These calculated values have been blurred a little, so none is exact

Within approximate HSE06, F substituting for O with substitutional N on the O site as its nearest neighbour in monoclinic HfO2 is found to have a complex binding energy for total charge +5 of -0.74 eV.

Within approximate HSE06, a nearest-neighbor pair of a vacancy on the Al site and substitutional Ga on the Al sublattice in α-Al2O3 (remark: Ga_Al–v_Al(+3) can rearrange into a lower defect; Ga_Al–v_Al can rearrange into a lower defect; v_Al(+2) can rearrange into a lower defect; the host may rearrange around v_Al(+2); v_Al can rearrange into a lower defect) is found to have a binding energy (positive if they attract) (Ga_Al(+1) + v_Al(+2) → Ga_Al–v_Al(+3)) of -0.71 eV.